Estimated by a model fitted to DFT

ML-r2SCAN+rVV10 gives the Pm-3m ErMg(100)/F-43m NiMnSb(111) interface a work of separation of 2.72 J m-2. ML-r2SCAN+rVV10 predicts that the P6/mmm ZrB2(10-11)/F-43m InAs(110) interface (remark: this method failed a lab check: work of separation) has a work of separation of 1.65 J m-2. ML-r2SCAN+rVV10 gives the Pm-3m Cu3Au(100)/Fm-3m SrS(100) interface (remark: this method failed a lab check: work of separation) a work of separation of 1.06 J m-2. ML-r2SCAN+rVV10 predicts that the R-3m PtCoO2(01-12)/P63mc InN(11-20) interface (remark: this method failed a lab check: work of separation) has a work of separation of 1.89 J m-2. ML-r2SCAN+rVV10 predicts that the Nb2C(01−11)–Ca(001) interface (remark: this method has passed no lab check, and failed one on pairs that react) has a work of separation of 1.92 J m-2. ML-r2SCAN+rVV10 gives the P-6m2 NbN(10-11)/Cmcm Y3Ge4(001) interface a work of separation of 3.1 J m-2. ML-r2SCAN+rVV10 predicts that the Im-3m W(110)/P-31m CaSb2O6(10-11) interface (remark: this method failed a lab check: work of separation) has a work of separation of 2.74 J m-2. ML-r2SCAN+rVV10 predicts that the P21/m TaSe3(10-2)/Fm-3m Ag(110) interface has a work of separation of 1.01 J m-2.